At the ML-r2SCAN+U on a learned potential's paths level, tin vacancy (Vac_Sn) diffusion in Sn2V3O9 [P21, no. 4] (ion charge: 2, path: the easiest) shows an Em of 1.9 eV.